Properties predicted by machine learning for known or invented materials (not simulated directly)

With ML-r²SCAN+rVV10, we obtain for trigonal La4Mg3Sc2Ti3Se12 in P3m1, trigonal a plasma frequency of 1.23 eV.

With ML-r2SCAN meta-GGA, we obtain for trigonal Ni2RhCu2Zn5(11-20) surface in P3m1, trigonal an adsorption energy of OOH by r2SCAN of 3.26 eV.

With ML-HSE06 hybrid DFT, we obtain for the (100) face of tetragonal lead(II) sulfide (PbS) in P4_2/mmc, tetragonal (from the bulk band edges) an ionization potential of 4.76 eV.

With ML-r²SCAN with hybrid band edges, we obtain for an amorphous Ta2Ge2O9/Si gate stack (remark: a learned potential made the glass; this method failed a lab check) an electron barrier of 0.96 eV.

With ML-r2SCAN meta-GGA, we obtain for monoclinic Al7InW4N16 in P2, monoclinic a static dielectric constant of 11.1.

Calculations on triclinic NiInF6 in P-1, triclinic with ML-r²SCAN+U and HSE06 yield an electronic permittivity of 2.70.

Calculations on a vacant O site in monoclinic Ta2Te2O11 in P2_1/c, monoclinic (growth conditions giving the lowest defect formation energy) with ML-r²SCAN with HSE06 band edges (remark: further charges may be stable) yield a formation energy with Fermi level in mid gap of 1.30 eV.

With ML-r2SCAN meta-GGA, we obtain for monoclinic ZnAl3ZrN5 in P2_1, monoclinic an electronic permittivity by r2SCAN of 5.21.

With ML-r2SCAN meta-GGA, we obtain for dilute-limit La incorporation in hexagonal barium metal (Ba) in P6_3/mmc, hexagonal a heat of solution from its element of 0.53 eV.

Calculations on orthorhombic CsRbCaH2F2(011) surface in F222, orthorhombic with ML-r2SCAN meta-GGA yield an ionization potential of 3.85 eV.

Calculations on UBr3Cl in Pmmm (at 300 K) with ML-r²SCAN+rVV10 yield an isotopically pure lattice thermal conductivity of 0.89 W/(m K).

With ML-r²SCAN with HSE06 band edges, we obtain for C substituting for O in cubic dysprosia (Dy2O3) in Ia-3, cubic (remark: further charges may be stable; 4f levels left out) a transition level above valence band (0/-1) of 3.32 eV.

Calculations on NaTaO3/NaSbO3 on Ba0.5Ca0.5HfO3(001) with an ML model of a dielectric-dependent hybrid + SOC (remark: this method failed a lab check) yield a hole barrier from the first layer into the second of 0.39 eV.

With ML-r2SCAN meta-GGA, we obtain for amorphous Al68Si32 oxynitride with 15% N (remark: a learned potential made the glass) an estimated gap with tail states of 3.60 eV.

Calculations on the (110) surface of NaTa9Bi2 in P4/mmm with ML-RPBE yield an adsorption energy of CO by RPBE of -2.32 eV.

Calculations on amorphous Sc0.46Al0.27Si0.27O1.64 with ML-r2SCAN meta-GGA (remark: a learned potential made the glass) yield a formation energy of -3.31 eV/atom.